Q: What does ML-r²SCAN give for Bi3Au5ReSb9 [P-3]?
A: The ε_2^inter(1.25 eV) is 45.

Q: What does ML-r²SCAN+rVV10 give for Bi2PtLa [P4/nmm]?
A: The ε_2^inter(1.25 eV) is 18.

Task: estimate the ML-r²SCAN result for Cu2ZrMo [P4/mmm].
Answer: ε_2^inter(1.25 eV) 30

Task: estimate the ML-r²SCAN result for ScRhGeGa [P4/m].
Answer: ε_2^inter(1.25 eV) 25

Q: What does ML-r²SCAN give for Au10PdLa2 [I4/mmm]?
A: The ε_2^inter(1.25 eV) is 26.

Q: What does ML-r²SCAN give for La2Ti7Ga3 [P2/m]?
A: The ε_2^inter(1.25 eV) is 34.

Task: estimate the ML-r²SCAN result for Zn6NbZr2 [P6/mmm].
Answer: ε_2^inter(1.25 eV) 23

Task: estimate the ML-r²SCAN result for In4Zn3PdSr2 [P-4m2].
Answer: ε_2^inter(1.25 eV) 23

Task: estimate the ML-r²SCAN result for MgCa6La2 [C2/m].
Answer: ε_2^inter(1.25 eV) 25

Q: What does ML-r²SCAN give for Pt2Au4Al [I4/mmm]?
A: The ε_2^inter(1.25 eV) is 21.

Task: estimate the ML-r²SCAN+rVV10 result for Th3ScSb5 [P63/mcm].
Answer: ε_2^inter(1.25 eV) 16

Q: What does ML-r²SCAN+rVV10 give for Ca2Er3Sb5Te7 [P4/nmm]?
A: The ε_2^inter(1.25 eV) is 7.

Q: What does ML-r²SCAN give for Al2Rh3Sc2 [C2/m]?
A: The ε_2^inter(1.25 eV) is 26.

Task: estimate the ML-r²SCAN result for Au5Sr [R32].
Answer: ε_2^inter(1.25 eV) 25

Task: estimate the ML-r²SCAN result for LaTiNbCo3 [P21/m].
Answer: ε_2^inter(1.25 eV) 34

Q: What does ML-r²SCAN give for Zn4PtRhCa2 [Amm2]?
A: The ε_2^inter(1.25 eV) is 27.